Machine-learning estimates for known or invented materials

[ML-r2SCAN] Hf4Si3Pd7Rh3 (space group P4_2nm): Drude plasma frequency = 2.76 eV